Approximate values from a learned model for possibly hypothetical materials (not calculations):

Crystal & Symmetry & Case & Method & Remark & Result \\
\hline
β-AlIn0.5Ga0.5O3/β-In0.25Ga1.75O3 grown on β-Ga2O3(010) & - & - & an ML model of a dielectric-dependent hybrid + SOC & this method failed a lab check & valence band offset of β-AlIn0.5Ga0.5O3 with respect to β-In0.25Ga1.75O3 0.0 eV \\
CuS2(110) [Pa-3]/MgAl2O4(111) [Fd-3m] interface, coincidence cell 2 & - & - & ML-r2SCAN+rVV10 & this method failed a lab check & ideal work of separation 1.7 J/m² \\
Pd2ZrAl & Fm-3m & - & ML-r2SCAN & without LO-TO splitting & top zone-centre optical mode 245 1/cm \\
Sn2Nb2O7 & C2/m, No. 12 & - & ML-HSE06, on the structure from r2SCAN & - & high-frequency dielectric constant (HSE06) 5.3 \\
Mg7Ag2 & C2/m, No. 12 & - & ML-r2SCAN & - & predicted band gap 0.0 eV \\
In(101) [I4/mmm]/AlAs(110) [F-43m] interface, coincidence cell 2 & - & - & ML-r2SCAN+rVV10 & this method failed a lab check & ideal work of separation 0.7 J/m² \\
PH4ZrSnF7 & Pmna, No. 53 & - & ML-r2SCAN & - & electron effective mass 9 m_0 \\
Sr3Gd4O9 & R3, No. 146 & - & ML-r2SCAN0 & - & static εr 18 \\
ordered Li2Zn1.5Hg1.5S4 & I4_132, No. 214 & - & ML-r2SCAN+rVV10 & - & hole effective mass mp* 1.3 m_0 \\
Al0.0625Ga0.9375As0.375P0.625/Si0.46875Ge0.53125 grown on GaAs(001) & - & - & ML-HSE06 + SOC & this method failed a lab check & conduction band offset of Si0.46875Ge0.53125 with respect to Al0.0625Ga0.9375As0.375P0.625 -0.4 eV \\
a-Si-Se-Ge-S (40 at.% Se, 8 at.% Ge and 7 at.% S, balance Si) & - & - & ML-r2SCAN & a learned potential made the glass & DC dielectric constant 9 \\
P42/mnm ZnF2(100) on P42/mnm MnF2(101) & - & - & ML-r2SCAN+rVV10 & this method failed a lab check & ideal work of separation 1.4 J/m² \\
TbPO4(100) [I4_1/amd] covered by InP(111)B [F-43m] & - & - & ML-r2SCAN+rVV10 with HSE06 band edges & 4f levels left out & valence band offset of InP with respect to TbPO4 3.8 eV \\
ordered Ga0.5Al0.5VO4 & P-1, No. 2 & - & ML-r2SCAN+rVV10 & - & electron effective mass 7 m_0 \\
K2Mn(OH)6 & R-3, No. 148 & temperature: 300 & ML-r2SCAN & - & direction-averaged phonon thermal conductivity of the isotopically pure crystal at room temperature from the Boltzmann transport equation with r2SCAN 2.5 W m-1 K-1 \\
amorphous zirconium yttrium silicon boron oxide (Zr0.35Y0.32Si0.26B0.07O1.805) & - & - & ML-r2SCAN+rVV10 & a learned potential made the glass & Young's modulus of elasticity 106 GPa \\